Surrogate-model predictions

We ran estimated DFT-HSE06 on P on the O site next to a Li interstitial (P(O)–Li(i)) in beta-Ga2O3 (remark: shallow levels aren't counted) and found that its E(+6/+4) - E_VBM is 1.04 eV.

We ran estimated DFT-HSE06 on Fe on Al's site next to interstitial N in alpha-Al2O3 (R-3c) and found that its binding energy (energy cost of separating the pair) for Fe(Al) (q = 0) + N(i) (q = +2) -> (Fe(Al)–N(i)) (q = +2) is 0.44 eV.

When K on the Hf site next to a Co interstitial (K(Hf)–Co(i)) in monoclinic HfO2 (P21/c, No. 14) is calculated with ML-predicted DFT-HSE06 (remark: shallow levels aren't counted), the E(+2/+1) - E_VBM is 1.02 eV.

When Mg on the C site next to O on the Si site (Mg(C)–O(Si)) in 4H-SiC is calculated with estimated DFT-HSE06, the binding energy (energy cost of separating the pair) for Mg(C) (q = -2) + O(Si) (q = 0) -> (Mg(C)–O(Si)) (q = -2) is 3.05 eV.

We ran surrogate DFT-HSE06 on C on the N site next to a F interstitial (C(N)–F(i)) in GaN and found that its binding energy (energy cost of separating the pair) for C(N) (q = +1) + F(i) (q = +1) -> (C(N)–F(i)) (q = +2) is 2.68 eV.

We ran ML-DFT-HSE06 on In on Mo's site next to Lu on Mo's site in 2H-MoS2 (P63/mmc) and found that its binding energy (energy cost of separating the pair) for In(Mo) (q = -1) + Lu(Mo) (q = -1) -> (In(Mo)–Lu(Mo)) (q = -2) is -0.37 eV.

We ran estimated DFT-HSE06 on Ti on the In site next to a F interstitial (Ti(In)–F(i)) in ZnGaInO4 (P2/m, No. 10) (ordered alloy) and found that its binding energy (energy cost of separating the pair) for Ti(In) (q = +1) + F(i) (q = +1) -> (Ti(In)–F(i)) (q = +2) is -0.06 eV.

When N migration by the interstitial mechanism in SiO2 (P3221) (α-quartz, charge +3) is calculated with estimated DFT-r2SCAN, the migration barrier is 1.35 eV.